These notes report only estimates from a machine-learned model of what the named methods would give, not calculations or measurements. Some random noise has been added.

Result for TiAl(101) deposited over Mn at a coverage of 0.86 ML on CaZrO3(001) (orthorhombic perovskite structure) (remark: this method failed a lab check: a work of adhesion's change between two substrates), estimated r2SCAN+rVV10 level, work of separation after relaxation: about 2.4 J/m².
The table lists the estimated r2SCAN relaxed separation work (lower of the values for leaving the impurity on the film or on the substrate) for the Ir(111)-on-KCl(001) (rock salt structure) interface carrying 10.3 atoms/nm² of H (remark: not checked against measurements) as 0.2 J/m².
The interfacial work of separation (both surfaces relaxed, impurity retained by the one that binds it more strongly) for an overlayer of Bi(0001) on calcium hexaboride-type YB6(111) with F at a coverage of 0.43 ML at the buried interface (remark: not checked against measurements), according to estimated r2SCAN, is 0.3 J/m2.
Next is a layer of Cr(110) on a substrate of NbO(110) (niobium monoxide structure) with H at an areal density of 2.7 nm^-2 sandwiched between them (remark: this method has passed no lab check, and failed one on pairs that react), where estimated r2SCAN+rVV10 puts the relaxed film-substrate work of separation at about 3.2 J/m2.
Density functional theory with estimated r2SCAN puts the separation energy per unit area (after relaxation, impurity kept on the side that minimizes the energy) for a film of Al3Sc(111) on rutile-type MgF2(110) with F at 13.5 atoms per nm² at the interface (remark: not checked against measurements) at about 0.8 J/m².
At the estimated r2SCAN level, the work of separation (relaxed, with the impurity staying on whichever surface gives the lower energy) for Pb(001) on TiO2-ended cubic perovskite-type SrTiO3(001) with 6.6 Cl atoms per square nanometre trapped beneath the film (remark: not checked against measurements) is about 0.6 J/m2.
This section concerns Cu(111) on trigonal boria-type B2O3(01-11) with C impurities at 5.1e14 cm⁻² between them (remark: not checked against measurements), whose relaxed interfacial work of separation in estimated r2SCAN is about 0.13 J/m2.
The short answer is that the estimated r2SCAN relaxed work of adhesion for the Cd(0001)/TiO2-ended BaTiO3(001) (cubic perovskite structure) stack with 1.2e15 H atoms per square centimetre between the layers (remark: not checked against measurements) is 0.01 J/m².
At the estimated r2SCAN+rVV10 level, the relaxed film-substrate work of separation for V(110)/V-ended 211 MAX-type V2AlC(0001) with 1/4 ML of B between film and substrate (remark: this method has passed no lab check, and failed one on pairs that react) is about 6.0 J/m².
For Pb(111)/Pb-ended tetragonal perovskite-type PbTiO3(100) with 2.4 atoms of Ti per square nanometre between film and substrate (remark: not checked against measurements), estimated r2SCAN gives the relaxed separation energy per unit area as 0.02 J/m².
Our estimated r2SCAN+rVV10 estimate of the relaxed work of adhesion for NiAl(110) bonded to VC(001) (rock salt structure) with 13.0 atoms of C per square nanometre in between (remark: this method has passed no lab check, and failed one on pairs that react) is 1.5 J/m2.
What does estimated r2SCAN give for the separation energy per unit area (after relaxation, impurity kept on the side that minimizes the energy) of W(110) deposited over S at an areal density of 2.3 nm^-2 on Fe2P-type Pd2Si(10-11) (remark: not checked against measurements)? 2.0 J/m².
Checked the estimated r2SCAN+rVV10 relaxed work of adhesion for an overlayer of In(101) on VB(111) (CrB structure) with Si at 9.2 atoms per nm² at the buried interface (remark: this method has passed no lab check, and failed one on pairs that react) and got 1.0 J/m².
The relaxed interfacial work of separation for the Pt(111)/ZnO(11-20) (wurtzite structure) interface after the addition of O at 9.2 atoms per nm² (remark: this method failed a lab check: a work of adhesion's change between two substrates), according to estimated r2SCAN+rVV10, is 0.8 J/m².
